- C<sub>4</sub>H<sub>6</sub>CoN<sub>14</sub> (P-1), vanadium substitutional on C: ML-HSE06 (remark: further charges may be stable) trap level E<sub>t</sub> − E<sub>v</sub> (0/+) 0.98 eV
- Na2ScBSe4 (I-4), Sn on Sc's site: ML-DD-RSH-CAM (remark: further charges may be stable) trap level E<sub>t</sub> − E<sub>v</sub> (0/+) 2.15 eV
- MgCN<sub>2</sub> (magnesium carbodiimide) (Fm-3m), Cu substitutional on Mg: ML-r2SCAN with HSE06 band edges (remark: further charges may be stable) trap level E<sub>t</sub> − E<sub>v</sub> (0/+) 0.53 eV
- BaCrO<sub>4</sub> (barium chromate(VI)) (Cmcm), O monovacancy: ML-DD-RSH-CAM (remark: further charges may be stable) trap level E<sub>t</sub> − E<sub>v</sub> (0/+) 4.67 eV
- Ba<sub>3</sub>(PO<sub>4</sub>)<sub>2</sub> (tribarium phosphate) (R-3m), Na substitutional on Ba: ML-HSE06 (remark: further charges may be stable) trap level E<sub>t</sub> − E<sub>v</sub> (0/+) 0.17 eV
- B1 Ba1 O4 Y1 (Amm2), Y-on-B antisite defect: ML-DD-RSH-CAM (remark: further charges may be stable) trap level E<sub>t</sub> − E<sub>v</sub> (0/+) 2.04 eV
- GeO<sub>2</sub> (germanium oxide) (P4<sub>2</sub>/nmc), Ge interstitial: ML-r2SCAN with HSE06 band edges (remark: further charges may be stable) trap level E<sub>t</sub> − E<sub>v</sub> (0/+) 3.98 eV
- In3 Ru1 (P4<sub>2</sub>/mnm), Li in an interstitial position: ML-HSE06 (remark: further charges may be stable) trap level E<sub>t</sub> − E<sub>v</sub> (0/+) 0.54 eV